Estimates from a network trained on simulations for materials that may not exist (not first-principles results).

With ML-r2SCAN meta-GGA, we obtain for K₂UZrS₄ (space group P2/m) a predicted electronic band gap Eg with SOC included of 0.00 eV.

Calculations on Ca₂Pd₄InFe₃ (space group P-4m2) with ML-r2SCAN+rVV10 yield a predicted electronic band gap Eg with SOC included of 0.00 eV.

Calculations on LiBaBiTeO₆ (space group F-43m) with ML-HSE06 hybrid DFT yield a predicted electronic band gap Eg with SOC included of 3.08 eV.

Calculations on In₃SbTe₂ (space group I4/mmm) with ML-r2SCAN+rVV10 yield a predicted electronic band gap Eg with SOC included of 0.00 eV.